K₂MgSiTe₄ (#82) by ML-HSE06 => V/N 37.1 Å³/atom
Y-Rh-Ag compound YRh₄Ag₆ (#121) by ML-r2SCAN => DOS(E_F) (with SOC) 0.635 per eV per atom
Y₄Mg₁₈Si₂Ir₇RhAu₃ (#139) by ML-r2SCAN => reflectivity at the dip wavelength 50.4 %
potassium telluride (K₂Te₂) (#189) by ML-r2SCAN with spin–orbit coupling => valence-band spin splitting 0.00 meV
calcium molybdenum oxide (Ca₂Mo₃O₈) (#186), (10-10) facet by ML-r2SCAN+U => scalar surface stress ½ Tr f (positive if tensile) 0.12 N/m
yttrium zirconium cobalt sulfide (Y₅Zr₄CoS₁₄) (#1) by ML-r2SCAN => Fermi-surface rms average of v_F 1.73 ×10⁵ m/s
cesium protactinium aluminum oxide (CsPaAl₂O₆) (#127) by ML-r2SCAN shifted to the HSE06 gap => direct-transition absorption onset at α = 1 × 10⁴ cm⁻¹ 5.47 eV
Cr-Ga-Cu-Ir compound Cr₈GaCu₇Ir₈ (#125) by ML-r2SCAN => electrical resistivity times electron mean free path (ρ·λ) for transport along the best axis 14.1 ×10⁻¹⁶ Ω m²